Neither calculated nor measured, every value below is a machine-learned model's estimate of what the named method would find. Some random noise has been added.

In this work, the relaxed separation work for Os(0001) on Nb2O5(111) (B-type pentoxide structure) with 4.0 atoms of Al per square nanometre where the two meet (remark: this method failed a lab check: a work of adhesion's change between two substrates) at the ML-predicted r2SCAN+rVV10 level is 2.34 J/m².
Here the work of separation (relaxed, with the impurity staying on whichever surface gives the lower energy) for Be(0001)/Mo-ended MoB2(0001) (rhombohedral MoB2 structure) with 4.8 atoms/nm² of Si between film and substrate (remark: this method has passed no lab check, and failed one on pairs that react) is given by ML-predicted r2SCAN+rVV10 as 2.0 J/m².
In the ML-predicted r2SCAN+rVV10 description of Ag(001) in contact with Ta-ended CuAl2-type Ta2B(001) across an interface containing Cl at an areal density of 10.5 nm^-2 (remark: this method has passed no lab check, and failed one on pairs that react), the separation energy per unit area (after relaxation, impurity kept on the side that minimizes the energy) is 0.58 J/m².
For the work of separation after relaxation for an interface holding 0.60 ML of Mg between Ag(111) and TaN-ended ε-Fe2N-type Ta2N(11-21) (remark: this method has passed no lab check, and failed one on pairs that react), the ML-predicted r2SCAN+rVV10 value is 2.3 J/m2.
For the Os(0001)/B-ended NbB2(0001) (aluminium diboride structure) stack with an amount of N equivalent to 0.44 ML between the layers (remark: not checked against measurements), the relaxed film-substrate work of separation at the ML-predicted r2SCAN level of theory is 1.61 J/m2.
For the relaxed interfacial work of separation of a layer of V(110) on a substrate of TeO2(101) (paratellurite structure) with 0.57 ML of B sandwiched between them (remark: not checked against measurements), ML-predicted r2SCAN yields 2.7 J/m².
ML-predicted r2SCAN predicts the work of separation (relaxed, with the impurity staying on whichever surface gives the lower energy) for a layer of Au(001) on a substrate of Pd2Si(0001) (Fe2P structure) with 5.5 atoms/nm² of F sandwiched between them (remark: not checked against measurements) to be about 0.9 J/m2.
What does ML-predicted r2SCAN give for the film-substrate work of separation (including relaxation, with the impurity remaining on the surface where it is more stable) of the Cu(111)/ZrO2-ended cubic perovskite-type BaZrO3(001) boundary decorated with 4.7 F atoms per square nanometre (remark: not checked against measurements)? about 0.5 J/m2.
Modelling the interface between In(101) and La-ended X1 oxyorthosilicate-type La2SiO5(010) containing a sheet density of 1.4e15 B atoms per cm² (remark: not checked against measurements) with ML-predicted r2SCAN, one finds that the relaxed work of adhesion is 0.6 J/m2.
We consider the Al3Sc(111)/C40-type TaSi2(0001) junction incorporating 5.1 atoms of Cl per square nanometre (remark: not checked against measurements), for which the ML-predicted r2SCAN relaxed separation energy per unit area is about 0.3 J/m2.
Result for the Au(111)-on-rock salt-type VC(001) interface carrying S impurities at 1.2e15 cm⁻² (remark: not checked against measurements), ML-predicted r2SCAN level, relaxed work of separation (cost per unit area of detaching the film, with the impurity on the more favourable face): about 0.07 J/m².
At the ML-predicted r2SCAN level, the relaxed work of separation (cost per unit area of detaching the film, with the impurity on the more favourable face) for an overlayer of Pt(111) on B-ended TiB2(0001) (aluminium diboride structure) with a sheet density of 1.3e15 Mg atoms per cm² at the buried interface (remark: not checked against measurements) is about 3.83 J/m2.
Question: For a film of Tl(0001) on Al-ended aluminium diboride-type AlB2(0001) with F at 0.86 monolayer coverage at the interface (remark: not checked against measurements), what is the impurity-modified work of separation in ML-predicted r2SCAN? Answer: about 0.27 J/m².
Within the ML-predicted r2SCAN approximation, the work of adhesion (energy per area to part the interface into relaxed surfaces, leaving the impurity where the energy is lower) for Al(111)/B-ended AlB2(0001) (aluminium diboride structure) with Zr at a dose of 8.6e14 cm^-2 between film and substrate (remark: not checked against measurements) takes the value about 2.9 J/m².
